Estimated by a model fitted to DFT

Fm-3m NaCl(110) with a P4_2/mnm IrO2(110) overlayer was studied in ML-estimated r2SCAN+rVV10 (remark: this method failed a lab check: work of separation), where its work of separation equals 0.9 J/m².